Surrogate-model predictions

Formula & Theory & Remark & Work of separation [J/m²] \\
\hline
film of perovskite GdScO$_{3}$(100) on tetragonal ZnGeP$_{2}$(110) & ML-estimated r2SCAN+rVV10 & - & 1.3 \\
film of tetragonal InGaP$_{2}$(100) [zincblende (110)] on rock-salt MgO(100) & ML-estimated r2SCAN+rVV10 & - & 0.4 \\
film of cubic HfC(100) on MoSi2-type OsAl$_{2}$(001) & ML-estimated r2SCAN+rVV10 & this method failed a lab check: work of separation & 4.3 \\
film of γ′-Cu$_{3}$Al(100) on hexagonal LaZn$_{5}$(10$\bar{1}$0) & ML-estimated r2SCAN+rVV10 & - & 2.4 \\
film of tetragonal Sn(101) on fcc Al(111) & ML-estimated r2SCAN+rVV10 & - & 1.2 \\
film of rutile IrO$_{2}$(100) on fcc Pt(110) & ML-estimated r2SCAN+rVV10 & - & 2.5 \\
P42/n Nb3Si(100) on Pm-3m TbZn(100) & ML-estimated r2SCAN+rVV10 & - & 3.5 \\
film of tetragonal SrGa$_{4}$(112) on hexagonal BaAgP(10$\bar{1}$0) & ML-estimated r2SCAN+rVV10 & this method failed a lab check: work of separation & 1.1 \\
film of rhombohedral Ni$_{3}$C(01$\bar{1}$2) on trigonal TiTe$_{2}$(0001) & ML-estimated r2SCAN+rVV10 & - & 1.8 \\
film of orthorhombic CaBr$_{2}$(110) on c-BN(110) & ML-estimated r2SCAN+rVV10 & - & 0.2 \\
Ce(001) on Zr-ended SrZrO3(010) (orthorhombic perovskite structure) & ML-estimated r2SCAN+rVV10 & this method failed a lab check: a work of adhesion's change between two substrates & 1.8 \\
Fm-3m PaAs(100) on Pbam Ru5Si3(010) & ML-estimated r2SCAN+rVV10 & - & 3.4 \\